Estimates, from a fitted model

For each compound: ML-estimated transverse sound velocity [km/s]; ML-estimated polycrystalline bulk modulus [GPa]; ML-estimated thermal expansion coefficient α [10⁻⁶/K]
HfRhSb = 2.46, 150, 7.7
Nd<sub>3</sub>S = 2.04, 53, 13
Mn<sub>1.071</sub>Cu<sub>0.02</sub>Mg<sub>0.009</sub>Te<sub>0.5</sub>S<sub>0.5</sub> = 1.99, 46, 9
Ba<sub>0.92</sub>Ni<sub>4</sub>Sb<sub>8.91</sub>Sn<sub>3.09</sub> = 2.39, 79, 13
C<sub>2</sub>F<sub>7</sub>Ta = 1.56, 12, 26
SrGaAsO = 2.73, 68, 12